Surrogate-model predictions

With ML-r²SCAN+rVV10, we obtain for I-4 Zr3Te(110) on Cmcm YGe(001) a work of separation of 3.08 J/m².
With ML-r²SCAN+rVV10, we obtain for CrB (010)/LuPd (111) a work of separation of 3.37 J/m².
With ML-r²SCAN+rVV10, we obtain for MnF2 (100)/CaMoO4 (101) a work of separation of 0.78 J/m².
Calculations on Co2MnSn (100)/CdZnTe2 (001) [zincblende (100)] with ML-r²SCAN+rVV10 (remark: this method failed a lab check: work of separation) yield a work of separation of 1.86 J/m².
With ML-r²SCAN+rVV10, we obtain for Im-3m Li(111) on I4/mmm Sr4As2O(101) (remark: this method failed a lab check: work of separation) a work of separation of 0.86 J/m².
With ML-r²SCAN+rVV10, we obtain for P63/mmc Ru(10-10) on F-43m BP(110) (remark: this method failed a lab check: work of separation) a work of separation of 3.75 J/m².
Calculations on P4/mmm FePd(101) on Pnma MoO3(100) with ML-r²SCAN+rVV10 (remark: this method failed a lab check: work of separation) yield a work of separation of 1.15 J/m².
Calculations on PrMg (100)/ZrRu (111) with ML-r²SCAN+rVV10 yield a work of separation of 3.45 J/m².
Calculations on Ir (110)/VIr3 (100) with ML-r²SCAN+rVV10 yield a work of separation of 6.32 J/m².
Calculations on Sn (101)/AlInAs2 (100) [zincblende (110)] with ML-r²SCAN+rVV10 (remark: this method failed a lab check: work of separation) yield a work of separation of 0.82 J/m².
With ML-r²SCAN+rVV10, we obtain for Ca (001) deposited on fluorite-structured CoSi2 (111) (remark: this method has passed no lab check, and failed one on pairs that react) a work of separation of 2.57 J/m².
With ML-r²SCAN+rVV10, we obtain for R-3m Ba2NF(01-12) on I4/mmm Sr4As2O(001) a work of separation of 0.68 J/m².
Calculations on NbRu (110)/Pa (110) with ML-r²SCAN+rVV10 yield a work of separation of 4.32 J/m².
With ML-r²SCAN+rVV10, we obtain for Ba (110) deposited on wolframite-structured MgWO4 (−111) (remark: this method failed a lab check: a work of adhesion's change between two substrates) a work of separation of 1.33 J/m².
With ML-r²SCAN+rVV10, we obtain for P6/mmm TaB2(10-12) on Ibam Ba2ZnBi2(010) (remark: this method failed a lab check: work of separation) a work of separation of 1.56 J/m².
With ML-r²SCAN+rVV10, we obtain for Pm-3m ZrIr3(111) on Pm-3m ZrRh3(111) a work of separation of 5.63 J/m².
Calculations on PdTe (10-10)/TaTe4 (100) with ML-r²SCAN+rVV10 yield a work of separation of 0.37 J/m².
Calculations on CuS2 (110)/Sr2Ta2O7 (010) with ML-r²SCAN+rVV10 (remark: this method failed a lab check: work of separation) yield a work of separation of 0.44 J/m².
Calculations on TaN (11-20) (P-6m2)/ZnO (11-20) with ML-r²SCAN+rVV10 (remark: this method failed a lab check: work of separation) yield a work of separation of 2.69 J/m².
Calculations on Pnnm Pd2B(101) on Cmcm CrB(021) with ML-r²SCAN+rVV10 yield a work of separation of 4.6 J/m².
Calculations on NbRu (111)/YZn (110) with ML-r²SCAN+rVV10 yield a work of separation of 3.62 J/m².
Calculations on TiSi2 (111) (Fddd)/HfN (100) with ML-r²SCAN+rVV10 yield a work of separation of 2.04 J/m².
With ML-r²SCAN+rVV10, we obtain for I41/amd TbVO4(110) on R-3m Ba3Nb2O8(0001) a work of separation of 0.76 J/m².
With ML-r²SCAN+rVV10, we obtain for P63/mmc Be(0001) on I41md TaP(001) a work of separation of 4.37 J/m².
Calculations on Fm-3m InTe(110) on Fm-3m Cs2GeF6(110) with ML-r²SCAN+rVV10 (remark: this method failed a lab check: work of separation) yield a work of separation of 0.3 J/m².
Calculations on Pnma TcP3(100) on P4/nmm PbBrF(001) with ML-r²SCAN+rVV10 yield a work of separation of 0.26 J/m².
With ML-r²SCAN+rVV10, we obtain for PrHg (110)/orthorhombic CaSnO3 (100) (remark: this method failed a lab check: work of separation) a work of separation of 2.27 J/m².
With ML-r²SCAN+rVV10, we obtain for Ir(001) on Ta2B(101) (CuAl2 structure) (remark: this method has passed no lab check, and failed one on pairs that react) a work of separation of 6.16 J/m².
Calculations on RuO2 (100)/Ba2SnO4 (001) with ML-r²SCAN+rVV10 (remark: this method failed a lab check: work of separation) yield a work of separation of 0.55 J/m².
With ML-r²SCAN+rVV10, we obtain for Pnma Sn2S3(001) on F-43m BN(110) a work of separation of 0.45 J/m².
With ML-r²SCAN+rVV10, we obtain for Cr (100)/BaSb2O6 (11-20) (remark: this method failed a lab check: work of separation) a work of separation of 3.21 J/m².
With ML-r²SCAN+rVV10, we obtain for Sr (0001)/SrZnF4 (112) (remark: this method failed a lab check: work of separation) a work of separation of 1.54 J/m².